Surrogate-model predictions for real and hypothetical materials (not first-principles results).

Formula & Symmetry & Functional & Elastic constant C$_{44}$ [GPa] \\
\hline
MoMnNi2As4 & Pmm2 & ML-DFT (r2SCAN) & 72.6 \\
Ba$_{2}$LuScTe$_{5}$ & Cmc2$_{1}$, #36 & ML-r2SCAN+rVV10 & 18.4 \\
YSc$_{2}$Pt$_{9}$ & R$\bar{3}$m, #166 & ML-DFT (r2SCAN) & 60.7 \\
Sc$_{3}$PtO & Cmcm, #63 & ML-DFT (r2SCAN) & 47.1 \\
SrMgAl$_{2}$PdRh & R$\bar{3}$m, #166 & ML-DFT (r2SCAN) & 35.9 \\
Ba$_{4}$Sr$_{5}$Ga$_{2}$Co$_{2}$ & P$\bar{3}$, #147 & ML-DFT (r2SCAN) & 8.2 \\
WCu$_{2}$Ni$_{3}$ & R3m, #160 & ML-DFT (r2SCAN) & 68.7 \\
Ca$_{2}$Ru$_{2}$Au & C2/c, #15 & ML-DFT (r2SCAN) & 35.3 \\